# Estimates from a network trained on simulations for real and hypothetical materials (not simulated directly)

Crystal & Space group & Method & Remark & Result \\
\hline
FeZr–a-Al$_{2}$O$_{3}$ interface & - & ML-r²SCAN & a learned potential made the glass; this method failed a lab check & metal gate effective work function 3.59 eV \\
a-Sc$_{0.7}$Al$_{0.3}$O$_{1.5}$/4H-SiC insulator-semiconductor interface & - & ML-r2SCAN with hybrid band edges & a learned potential made the glass; this method failed a lab check & conduction band discontinuity (barrier for electrons) 0.89 eV \\
amorphous Si$_{22.6}$La$_{8.3}$Ti$_{3.8}$O$_{65.3}$ & - & ML-r²SCAN & a learned potential made the glass & estimated band gap including tail states 3.55 eV \\
BiHP4O12 & #160 & ML-r²SCAN & - & ΔE$_{f}$ -2.07 eV atom⁻¹ \\
CsF$_{5}$Te & Pnma & ML-r²SCAN & without LO-TO splitting & ω$_{max}$(Γ) 611 cm-1 \\
monolayer Sb$_{2}$Te$_{3}$ supported on NbC(100) & - & ML-r2SCAN+rVV10 with HSE06 band edges & this method failed a lab check & Schottky barrier height for electrons -0.37 eV \\
AuFeLaY & Amm2 & ML-r²SCAN & - & bulk modulus B$_{0}$ 62 GPa \\
O$_{8}$TeTi$_{3}$ & P2$_{1}$/m & ML-r²SCAN & - & shear modulus 44.1 GPa \\
monolayer MoSSe (Se side down) on MoSi2(110) & - & ML-r2SCAN+rVV10 & - & unrelaxed work of separation W$_{sep}$ 0.77 J/m^2 \\
amorphous Si42Sr38Sc15Ti5 oxynitride with 14% N & - & an ML model of a learned potential & - & mass density ρ$_{m}$ 3.58 g/cc \\
hexagonal Be(0001)/orthorhombic AlInN$_{2}$(100) [wurtzite (11-20)] interface & - & ML-r2SCAN+rVV10 & this method failed a lab check & ideal work of separation (W$_{sep}$) 2.29 J/m^2 \\
Zn(OH)$_{2}$·H$_{2}$O & P1 & ML-r²SCAN & without LO-TO splitting & ω$_{max}$(Γ) 3748 cm-1 \\
Sb$_{3}$Y$_{5}$ & P4/nmm & ML-r²SCAN & - & intrinsic resistivity at 300 K 50 uOhm cm \\
6H-SiC(0001)/ErAs interface & - & ML-r²SCAN & - & areal energy density of the interface 2.17 J/m^2 \\
Ca$_{3}$O$_{12}$SrZr$_{4}$ & P3m1 & ML-r²SCAN & - & high-frequency dielectric constant 4.18 \\
amorphous Si67Mo33 oxynitride with 12% N & - & ML-r²SCAN & a learned potential made the glass & estimated band gap including tail states 2.45 eV \\